Estimated by a model fitted to DFT

Interstitial Mn diffusion in Cu2O (Pn-3m) (cuprite, charge +2) was studied in ML-r2SCAN, where its kinetic barrier to long-range diffusion equals 0.49 eV.
Within estimated HSE06, Be on In's site next to Ga on In's site in bixbyite In2O3 is found to have a stabilization energy of the pair in Be_In(+1) + Ga_In(0) → Be_In–Ga_In(+1) of 0.23 eV.
Vacancy-assisted P on O sites (with V_O) with charge +3 in Al2O3 (corundum) was studied in ML-predicted HSE06, where its diffusion barrier equals 2.48 eV.
C substituting for N next to Ga replacing a N atom in orthorhombic Si2N2O was studied in surrogate HSE06 (remark: shallow levels aren't counted), where its ε(+2/+1) referenced to the valence band edge equals 0.71 eV.
Within ML-predicted HSE06, a nitrogen interstitial beside barium in place of one tungsten atom in 2H-WSe2 (remark: shallow levels aren't counted) is found to have a -1/-2 level relative to the VBM of 1.4 eV.
A complex of Sc in place of one Hf atom and a W_Hf substitution in HfZrO4 (Pc) (an ordered alloy) was studied in ML-HSE06, where its binding energy of the complex formed via Sc_Hf(-1) + W_Hf(-1) → Sc_Hf–W_Hf(-2) equals -0.11 eV.
Within surrogate HSE06, P occupying one Si site directly beside the Mn_i defect in 4H-SiC is found to have a binding energy (positive if they attract) (between neutral defects) of 0.74 eV.
A nearest-neighbor pair of a Li_i interstitial and Hf in place of one Zr atom in monoclinic ZrO2 (P21/c) was studied in surrogate HSE06, where its complex binding energy, Hf_Zr(0) + Li_i(-1) → Hf_Zr–Li_i(-1) equals 0.07 eV.
An extra Fe atom between lattice sites and one Sn atom in place of a host Si atom on neighbouring sites in β-Si3N4 (P63/m) was studied in surrogate HSE06, where its complex binding energy, Sn_Si(0) + Fe_i(+1) → Sn_Si–Fe_i(+1) equals 0.22 eV.
Within estimated HSE06, a complex of Be substituting for Mo and one Si atom in place of a host Mo atom at nearest-neighbour separation in 2H-MoS2 (P63/mmc) is found to have a binding energy (positive if they attract) (Be_Mo(0) + Si_Mo(0) → Be_Mo–Si_Mo(0)) of 0.84 eV.
Within ML-estimated HSE06 hybrid DFT, vanadium at an interstitial site complexed with Cr at an interstitial site in cubic diamond (carbon) is found to have a binding energy of the complex ((Cr_i-vanadium_i)^{••••} from Cr_i^{••} + vanadium_i^{••}, isolated defects minus complex) of -1.8 eV.
Within estimated r2SCAN, Be_B with a neighbouring V_B carrying total charge -4 in BN (F-43m) (zinc-blende) is found to have a migration barrier of 3 eV.
Within ML-estimated HSE06, Mg on Ge's site next to interstitial Cl in quartz-type GeO2 is found to have an energy gain upon Mg_Ge(0) + Cl_i(+1) → Mg_Ge–Cl_i(+1) of 1.72 eV.
The Mn_Hf-Be_i complex in polar orthorhombic HfO2 was studied in ML-estimated HSE06, where its complex binding energy, Mn_Hf(+1) + Be_i(+2) → Mn_Hf–Be_i(+3) equals 0.07 eV.
Within estimated HSE06, a single As atom replacing Ga paired with an interstitial Li atom at nearest-neighbour distance in zinc-blende GaAs (F-43m) is found to have an energy gain upon As_Ga(0) + Li_i(+1) + 2 e⁻ → As_Ga–Li_i(-1) of 0.37 eV.
Within ML-estimated HSE06, substitutional Lu on the Al site and the Al-on-N substitution on neighbouring sites in wurtzite AlN is found to have a pair binding energy at total charge +5 of 1.2 eV.
An extra, interstitial C atom next to a Li interstitial in diamond cubic Si (Fd-3m) was studied in surrogate HSE06 (remark: shallow levels aren't counted), where its transition level for +1/0 relative to the VBM equals 0.52 eV.
The C_Ge-Ge_i pair in diamond-cubic Ge was studied in ML-estimated HSE06 (remark: shallow levels aren't counted), where its charge transition level (+2/0) below the conduction band minimum equals 0.49 eV.
Within estimated HSE06, yttrium at a calcium site next to an extra, interstitial sodium atom in fluorite CaF2 (remark: shallow levels aren't counted) is found to have a transition level above valence band (+2/0) of 8.07 eV.
Within ML-predicted r2SCAN, Au in interstitial configuration, q = -1 in wurtzite ZnO is found to have a migration energy of 0.76 eV.
A complex of a Sr_Ga substitution and a Be interstitial in wurtzite GaN was studied in ML-estimated HSE06, where its fixed-charge binding energy (q = +1) equals 1.54 eV.
Within surrogate HSE06, the 1NN complex of As at a site normally held by In with a single B atom replacing In in cubic InP (F-43m) is found to have a pair binding energy (As_In(+2) + B_In(0) → As_In–B_In(+2)) of 0.03 eV.
In(i)(+3) in zircon, ZrSiO4 was studied in surrogate r2SCAN, where its migration barrier equals 0.37 eV.
The Co interstitial adjacent to the vanadium interstitial in cubic boron arsenide (F-43m) was studied in surrogate HSE06, where its binding energy (positive if they attract) (Co_i(+1) + vanadium_i(+1) → Co_i–vanadium_i(+2)) equals -0.04 eV.